Estimated by a model fitted to DFT

{"formula": "Nb3B4(001) (Immm) on GaSe(0001) (P-6m2)", "xc": "surrogate r2SCAN+rVV10", "remark": "this method failed a lab check: work of separation", "work of interfacial separation [J/m²]": 1.2}
{"formula": "F-43m TiCoSb(110) on Fm-3m MgO(100)", "xc": "surrogate r2SCAN+rVV10", "work of interfacial separation [J/m²]": 0.9}